Estimates, from a fitted model

Columns: ML-estimated longitudinal sound velocity [m/s]; ML-estimated formation enthalpy [eV/atom]
Cu0.59Ag0.41InTe2 = 3390 -0.31
SrLi2O2 = 6553 -2.45
Ba0.42Ni4Sb4.62Sn7.38 = 4204 -0.27
DyAgS2 = 3963 -1.52
ZnGa2SnAs4 (I-42m) = 4678 -0.32
triclinic BaZnNi(PO4)2 (P-1) = 5363 -2.52
HfCuSb = 4237 -0.47
LuNi0.9Pd0.1Sb = 4416 -0.94
AgSb0.1Bi0.9Se2 = 3087 -0.26
F = 2489 -0.22
Cs5ReCl9 = 2431 -1.91
LiHo2Ge3 = 4306 -0.74
OsBr4 = 2060 -0.31
Cs7Pb2Cl15 = 2316 -1.77
cubic K8Zn4.88Cu13.12Sb28 (Pm-3n) = 3428 -0.20
Ca2La6Ti2O15 = 6207 -3.64
CoBiSO = 4022 -0.77
hexagonal Er6CdTe2 (P-62m) = 3434 -0.79
Ag2SnP2 = 4004 -0.07
Cu2.9Tl0.1BiSe4 = 3416 -0.23
Cs3HgF5 = 2642 -2.48
K7Ag3I10 = 2437 -1.29
YSbSn = 4092 -0.85
tetragonal ErAl7B3 (I4_1/amd) = 7135 -0.28
Ho0.8Nd0.2 = 3000 -0.07
Ru4N11.11Sn0.89 = 7059 0.29
Ca3Y2Co2 = 3823 -0.09
Se2Si0.44Sn0.55Bi0.008B0.002 = 2752 -0.46
rhombohedral ZrB2S (R-3m) = 8397 -1.16
Au0.95Se0.05 = 3102 0.05
CuSbSO = 4243 -0.74
As2CdCo2Ti = 5081 -0.47